Estimated by a model fitted to DFT

compound  theory  remark  result
Ir₃Si₄(100)/Fe(100)  ML-predicted r²SCAN+rVV10  -  interface separation energy 4.43 J/m^2
I4/mcm CoSn2(110) on P42/mnm IrO2(100)  ML-predicted r²SCAN+rVV10  -  interface separation energy 2.43 J/m^2
Im-3m Ra(110) on P-3m1 MgBe2N2(0001)  ML-predicted r²SCAN+rVV10  this method failed a lab check: work of separation  interface separation energy 0.46 J/m^2
Cu₂SnS₃(010)/KF(100)  ML-predicted r²SCAN+rVV10  -  interface separation energy 0.45 J/m^2
TaB₂(101̄2)/Ca(100)  ML-predicted r²SCAN+rVV10  -  interface separation energy 2.44 J/m^2
P63/mmc Ti(0001) on Pna21 MgGeN2(100)  ML-predicted r²SCAN+rVV10  this method failed a lab check: work of separation  interface separation energy 3.25 J/m^2
Ti₆O(0001)/Sc₂C(101̄0)  ML-predicted r²SCAN+rVV10  -  interface separation energy 2.72 J/m^2
AuSn(0001)/TmMg(100)  ML-predicted r²SCAN+rVV10  -  interface separation energy 3.44 J/m^2
ZnTe(100)/SrMg₂N₂(0001)  ML-predicted r²SCAN+rVV10  -  interface separation energy 0.9 J/m^2
VB(010)/RbLuSe₂(101̄4)  ML-predicted r²SCAN+rVV10  this method failed a lab check: work of separation  interface separation energy 1.24 J/m^2
Ni₃Sn₄(001)/BaO₂(001)  ML-predicted r²SCAN+rVV10  this method failed a lab check: work of separation  interface separation energy 1.05 J/m^2
Pm-3m TbZn(111) on Fm-3m TiN(100)  ML-predicted r²SCAN+rVV10  -  interface separation energy 2 J/m^2
Fm-3m Rh(100) on Pnma SrCO3(101)  ML-predicted r²SCAN+rVV10  this method failed a lab check: work of separation  interface separation energy 0.81 J/m^2
interface between V(110) and LaGaO₃(120)  ML-predicted r²SCAN+rVV10  this method failed a lab check: a work of adhesion's change between two substrates  work of interfacial separation per unit area 2.76 J/m^2
P63/mmc Tc(10-10) on Fm-3m LaMg3(100)  ML-predicted r²SCAN+rVV10  -  interface separation energy 2.86 J/m^2
CrB₄(100)/Ni₃Si(100)  ML-predicted r²SCAN+rVV10  -  interface separation energy 5.59 J/m^2